# Properties predicted by machine learning for known or invented materials (not first-principles results)

* Cu3Ta/SiO2 interface: ML-DFT (r2SCAN) (remark: a learned potential made the glass) unrelaxed work of separation 0.57 J/m²
* Ti2Sc5Sr2HS13 in P-31m, no. 162: ML-DFT (r2SCAN) formation energy -1.98 eV per atom
* TiC(100)/TlBiTe2(10-11) interface: ML-r2SCAN+rVV10 (remark: this method failed a lab check) work of separation 0.56 J/m²
* NaTlSe2O8 in Cmmm, no. 65: ML-DFT (r2SCAN) electron effective mass 0.48 electron masses
* CaY2Cr4GeIr2 in P4/mmm, no. 123: ML-DFT (r2SCAN) plasma frequency 2.48 eV
* Rh in I-43m, dilute Sb solute: ML-DFT (r2SCAN) heat of solution from its element -0.62 eV
* MgS(100)/AlP(110) heterostructure, lattice match 2: ML-r2SCAN+rVV10 with HSE06 band edges valence offset (film less substrate) -1.13 eV
* AlZnAsS in R3m, no. 160, (01-18)-oriented surface: ML-DFT (r2SCAN) surface energy 0.71 J/m²
* MoO2F2 in Cc, no. 9: ML-r2SCAN+D4 mean lattice thermal conductivity with one isotope of each element at 300 K by the Boltzmann equation in r2SCAN 2.74 W/(m K)
* P-3m1 CaMg2Bi2(0001) on Fd-3m La2Zr2O7(110): ML-r2SCAN+rVV10 (remark: this method failed a lab check) work of separation 0.79 J/m²
* Zr3Sn5As4Pt2Rh4 in P-42m, no. 111: ML-r2SCAN+rVV10 bulk modulus 141 GPa
* NiZr4BSb2 in Amm2, no. 38: ML-DFT (r2SCAN) shear modulus 74 GPa
* Zn3Ni6Ga2 in Im-3m: ML-DFT (r2SCAN) phonon-limited resistivity at 300 K 12.3 μΩ cm
* ML ZrSe2 on an Ag(111) electrode: ML-r2SCAN+rVV10 with HSE06 band edges (remark: this method failed a lab check) electron barrier 0.21 eV
* Y3AuSi2 in P63/mmc, no. 194: ML-DFT (r2SCAN) plasma frequency 2.65 eV
* FeAsSO3 in P-1, no. 2: ML-r2SCAN+U formation energy -1.20 eV per atom
* amorphous As31Ga15S54: an ML model of a learned potential density 3.31 g/cm³
* HfAg2Ca2Se5 in C2/m, no. 12, (1 1 1)-oriented surface: ML-r2SCAN+rVV10 surface energy 0.55 J/m²
* CaCuSF in P4/nmm, Mg on Cu's site, in the growth that favours it most: ML-r2SCAN with HSE06 band edges (remark: further charges may be stable) formation energy with Fermi level in mid gap 2.11 eV
* Ti3SiC2 in contact with InAlAs2(001): ML-r2SCAN with HSE06 band edges (remark: this method failed a lab check) electron barrier 0.42 eV
* amorphous Sr53Ta30As17 oxide: ML-hybrid DFT (HSE06) (remark: a learned potential made the glass) predicted gap with tail states 4.89 eV
* MoZr3N6 in Pna21, no. 33, (0 1 0)-oriented surface: ML-DFT-PBEsol ionization energy 5.83 eV
* Fe2U2Ca3SrO12 in P1, no. 1: ML-hybrid DFT (HSE06) predicted band gap 1.90 eV
* TiO2(101) (I41/amd)/CaMoO4(001) heterostructure, lattice match 2: ML-r2SCAN+rVV10 with HSE06 band edges valence offset (film less substrate) 0.68 eV
* HfC on InAlAs2(110): ML-DFT (r2SCAN) interface energy 0.91 J/m²
* Sn3ZrPb4O12 in I4mm, no. 107, Sn vacancy: ML-hybrid DFT (HSE06) (remark: further charges may be stable) transition level above valence band (+1/0) 0.50 eV
* AuNi2Mg in P4/mmm, no. 123: ML-DFT (r2SCAN) predicted band gap 0.00 eV
* SrSi2Cu in Cmcm, no. 63: ML-DFT (r2SCAN) phonon-limited resistivity at 300 K 22.5 μΩ cm
* P25Ge54Se21 glass: ML-r2SCAN+rVV10 (remark: a learned potential made the glass) Young's modulus 53 GPa
* PbLi10Na6Cl18 in I-42m, no. 121: ML-hybrid DFT (HSE06) predicted band gap 5.28 eV
* Pm-3m TiRu(110) on Fm-3m CaF2(110): ML-r2SCAN+rVV10 (remark: this method failed a lab check) work of separation 0.89 J/m²
* C34H18O20Sr5 in P-1, no. 2: ML-r2SCAN+rVV10 predicted band gap 3.60 eV